* La2SrTe4 [I-42d]: ML-r2SCAN and r2SCAN+rVV10 static dielectric constant ε0 20.0
* palladium monosilicide–aluminum antimonide (110) interface: ML-r²SCAN interface energy per unit area 0.44 J m⁻²
* amorphous SiO2/HfO2 with an oxide layer of 75% Sc and 25% Eu: ML-r²SCAN (remark: a learned potential made the glass; this method failed a lab check; the HfO2 is largely crystalline) threshold voltage shift ΔVth -0.186 V
* Nb3Sb2Te5 [I-43m], interstitial Cl: an ML model of the study of a defect (r2SCAN+rVV10, against HSE06's band edges) (remark: further charges may be stable) energy of formation of the defect with the Fermi energy at the gap centre, in the growth limit that favours it 2.97 eV
* Ga3La4Ta [Pmm2]: ML-r²SCAN plasma frequency ωp 2.19 eV
* Ca3Ga6Ni4Sr3 [R3m]: ML-r²SCAN plasma frequency ωp 2.80 eV
* Y4Zr3N8 [P4132]: ML-r²SCAN estimated E_gap 1.01 eV
* Ir [Fm-3m], dilute Rh solute: ML-r²SCAN solution energy E_sol (elemental solute reference) -0.09 eV
* GaMg7Pt2 [I4/mmm]: ML-r²SCAN shear modulus 31.0 GPa
* Sr3Hf/amorphous silica: ML-r²SCAN (remark: a learned potential made the glass) rigid work of separation 3.10 J m⁻²
* Al3Ca2Ir [R-3m]: ML-r²SCAN formation energy from the elements -0.59 eV atom⁻¹
* Fe2Mn4Si8Sn [Pm]: ML-r²SCAN formation energy from the elements -0.13 eV atom⁻¹
* Fm-3m silver bromide (110)/F-43m zinc selenide (100) interface: ML-r2SCAN+rVV10 with HSE06 band edges valence band offset Ev(AgBr) − Ev(ZnSe) -0.28 eV
* amorphous H70B11N13Si6 at 2.170 g/cm³: ML-r2SCAN+rVV10 (remark: a learned potential made the glass) elastic modulus 145 GPa
* Sc2O3 [Amm2], N on O's site: ML-HSE (remark: further charges may be stable) trap level Et − Ev (1+/0) 1.55 eV
* CdO8Sc4Sr [R-3m]: ML-r²SCAN estimated E_gap 3.70 eV